Machine-learning estimates, not calculations

1. P-6m2 MoP(10-11) on I41/amd ZrSiO4(100): surrogate r2SCAN+rVV10 (remark: this method failed a lab check: work of separation) work of separation 1.06 J/m²
2. Cmcm Nb2B3(111) on Pnma Nb2C(100): surrogate r2SCAN+rVV10 work of separation 4.28 J/m²
3. Fm-3m YH2(111) on Pm-3m ThRh3(111): surrogate r2SCAN+rVV10 work of separation 2.49 J/m²
4. MnPt(001) [P4/mmm]/Ba₂ZrO₄(001) [I4/mmm] interface: surrogate r2SCAN+rVV10 (remark: this method failed a lab check: work of separation) work of separation 1.17 J/m²
5. Os(0001) [P6₃/mmc]/SnO₂(110) [P4₂/mnm] interface: surrogate r2SCAN+rVV10 (remark: this method failed a lab check: work of separation) work of separation 1.98 J/m²
6. Ga(001) [Cmce]/NiS(112̄0) [R3m] interface: surrogate r2SCAN+rVV10 work of separation 1.28 J/m²
7. Ir(111) on RhSi(001) (FeSi structure): surrogate r2SCAN+rVV10 (remark: this method has passed no lab check, and failed one on pairs that react) work of separation 3.67 J/m²
8. TmMg(100) [Pm3̄m]/AgYTe₂(100) [P4̄2₁m] interface: surrogate r2SCAN+rVV10 (remark: this method failed a lab check: work of separation) work of separation 1.89 J/m²
9. Co(100) [Fm3̄m]/SrF₂(111) [Fm3̄m] interface: surrogate r2SCAN+rVV10 (remark: this method failed a lab check: work of separation) work of separation 0.39 J/m²
10. Pb(111) [Fm3̄m]/TiO₂(100) [P4₂/mnm] interface: surrogate r2SCAN+rVV10 (remark: this method failed a lab check: work of separation) work of separation 0.5 J/m²
11. Ti₃AlC(100) [Pm3̄m]/TaB(001) [Cmcm] interface: surrogate r2SCAN+rVV10 work of separation 4.4 J/m²
12. Pa(101) [I4/mmm]/HfGe₂(001) [Cmcm] interface: surrogate r2SCAN+rVV10 work of separation 3.28 J/m²
13. MgPd(110) [Pm3̄m]/Y₅Ge₃(101̄0) [P6₃/mcm] interface: surrogate r2SCAN+rVV10 work of separation 2.37 J/m²
14. ThSe(100) [Fm3̄m]/YPd₃(111) [Pm3̄m] interface: surrogate r2SCAN+rVV10 work of separation 2.08 J/m²
15. Nb₃Sn(111) [Pm3̄n]/Rb₂O(111) [Fm3̄m] interface: surrogate r2SCAN+rVV10 (remark: this method failed a lab check: work of separation) work of separation 0.42 J/m²
16. Pm-3m TiRu(110) on P6/mmm NdGa2(0001): surrogate r2SCAN+rVV10 work of separation 3.29 J/m²